Properties predicted by machine learning for real and hypothetical materials (not simulated directly)

With ML-r2SCAN with HSE06 band edges, we obtain for Cl on O's site in Ba2MgSi2O7 (P-421m) (in the growth that favours it most) (remark: further charges may be stable) a defect formation energy with E_F halfway between the VBM and CBM of 1.36 eV.
Calculations on a Se monovacancy (V_{Se}) in ordered Sb2Se2.625Te0.375 (P-1, #2) (under the most favorable growth conditions for the defect) with ML-r2SCAN+rVV10 with HSE06 band edges (remark: further charges may be stable) yield a defect formation energy with E_F halfway between the VBM and CBM of 0.93 eV.
With ML-r2SCAN with HSE06 band edges, we obtain for interstitial Se in Ca3SeTe2 (R3c) (in the growth that favours it most) (remark: further charges may be stable) a defect formation energy with E_F halfway between the VBM and CBM of 1.39 eV.
Calculations on P at an interstitial site (P_{i}) in Al7BN8 (Cm, #8) with an ML model of the study of a defect (r2SCAN, against HSE06's band edges) (remark: further charges may be stable) yield a mid-gap defect formation energy in the most favourable chemical-potential limit of 4.26 eV.
Calculations on N substituting for O (N_{O}) in Al2La4O9 (P21/c, #14) (under the most favorable growth conditions for the defect) with ML-r2SCAN with HSE06 band edges (remark: further charges may be stable) yield a defect formation energy with E_F halfway between the VBM and CBM of 1.52 eV.
With ML-r2SCAN+rVV10 with HSE06 band edges, we obtain for a Cu monovacancy (V_{Cu}) in CuYCaTeO2 (Cmcm, #63) (under the most favorable growth conditions for the defect) (remark: further charges may be stable) a defect formation energy with E_F halfway between the VBM and CBM of -0.46 eV.
Calculations on Cl substituting for O (Cl_{O}) in orthorhombic zirconium phosphate tungstate (under the most favorable growth conditions for the defect) with ML-r2SCAN with HSE06 band edges (remark: further charges may be stable) yield a defect formation energy with E_F halfway between the VBM and CBM of 0.83 eV.
Calculations on Cu substituting for Sn (Cu_{Sn}) in SnTi3O8 (Immm, #71) with an ML model of the study of a defect (r2SCAN, against HSE06's band edges) (remark: further charges may be stable) yield a mid-gap defect formation energy in the most favourable chemical-potential limit of 0.85 eV.
With an ML model of the study of a defect (r2SCAN, against HSE06's band edges), we obtain for Li substituting for Ac (Li_{Ac}) in TaAc3O7 (P1, #1) (remark: further charges may be stable) a mid-gap defect formation energy in the most favourable chemical-potential limit of 0.66 eV.
Calculations on the As self-interstitial (As_{i}) in Cs3BAs2 (C2/c, #15) (under the most favorable growth conditions for the defect) with ML-r2SCAN+rVV10 with HSE06 band edges (remark: further charges may be stable) yield a defect formation energy with E_F halfway between the VBM and CBM of 1.19 eV.
Calculations on C substituting for As (C_{As}) in InAsSe3 (C2/m, #12) (under the most favorable growth conditions for the defect) with ML-r2SCAN+rVV10 with HSE06 band edges (remark: further charges may be stable) yield a defect formation energy with E_F halfway between the VBM and CBM of 2.61 eV.
Calculations on H at an interstitial site (H_{i}) in Al2CTe (I-42d, #122) with an ML model of the study of a defect (r2SCAN, against HSE06's band edges) (remark: further charges may be stable) yield a mid-gap defect formation energy in the most favourable chemical-potential limit of 0.81 eV.
With ML-r2SCAN with HSE06 band edges, we obtain for the Bi self-interstitial (Bi_{i}) in VBi2Se4 (C2/m, #12) (under the most favorable growth conditions for the defect) (remark: further charges may be stable) a defect formation energy with E_F halfway between the VBM and CBM of 1.55 eV.
With ML-r2SCAN with HSE06 band edges, we obtain for W vacancy in Ba3W2O9 (R-3c) (in the growth that favours it most) (remark: further charges may be stable) a defect formation energy with E_F halfway between the VBM and CBM of 4.65 eV.
Calculations on Rb at an interstitial site (Rb_{i}) in ordered Hf0.75Zr0.25O2 (P-1, #2) with an ML model of the study of a defect (r2SCAN, against HSE06's band edges, with one trapped carrier's self-interaction removed) (remark: further charges may be stable) yield a mid-gap defect formation energy in the most favourable chemical-potential limit of 6.14 eV.
With ML-r2SCAN+rVV10 with HSE06 band edges, we obtain for antisite Ag on the Fe sublattice (Ag_{Fe}) in FeAgSe2 (I-42d, #122) (under the most favorable growth conditions for the defect) (remark: further charges may be stable) a defect formation energy with E_F halfway between the VBM and CBM of 0.89 eV.
With ML-r2SCAN+rVV10 with HSE06 band edges, we obtain for O substituting for P (O_{P}) in AgP15 (P-1, #2) (under the most favorable growth conditions for the defect) (remark: further charges may be stable) a defect formation energy with E_F halfway between the VBM and CBM of 1.59 eV.
With ML-r2SCAN with HSE06 band edges, we obtain for antisite Ge on the Sc sublattice (Ge_{Sc}) in CuSc3GeS7 (P63, #173) (under the most favorable growth conditions for the defect) (remark: further charges may be stable) a defect formation energy with E_F halfway between the VBM and CBM of 0.58 eV.
Calculations on Sb substituting for Te (Sb_{Te}) in chalcopyrite silver indium ditelluride (under the most favorable growth conditions for the defect) with ML-r2SCAN+rVV10 with HSE06 band edges (remark: further charges may be stable) yield a defect formation energy with E_F halfway between the VBM and CBM of 0.72 eV.
Calculations on P substituting for Si (P_{Si}) in MoSi31 (Cm, #8) (under the most favorable growth conditions for the defect) with ML-r2SCAN with HSE06 band edges (remark: further charges may be stable) yield a defect formation energy with E_F halfway between the VBM and CBM of 0.32 eV.
Calculations on Tm substituting for Sr (Tm_{Sr}) in AuSr2P (R3m, #160) (under the most favorable growth conditions for the defect) with ML-r2SCAN+rVV10 with HSE06 band edges (remark: further charges may be stable) yield a defect formation energy with E_F halfway between the VBM and CBM of 0.76 eV.
With ML-r2SCAN with HSE06 band edges, we obtain for In on Cd's site in AgCdGaTe3 (I-42d) (in the growth that favours it most) (remark: further charges may be stable) a defect formation energy with E_F halfway between the VBM and CBM of 0.28 eV.
With ML-r2SCAN+rVV10 with HSE06 band edges, we obtain for the In self-interstitial (In_{i}) in Al2GaInSb4 (P-42m, #111) (under the most favorable growth conditions for the defect) (remark: further charges may be stable) a defect formation energy with E_F halfway between the VBM and CBM of 2.22 eV.
With an ML model of the study of a defect (r2SCAN, against HSE06's band edges), we obtain for the Ba self-interstitial (Ba_{i}) in Zn2Ba3O5 (P4/mmm, #123) (remark: further charges may be stable) a mid-gap defect formation energy in the most favourable chemical-potential limit of 3.27 eV.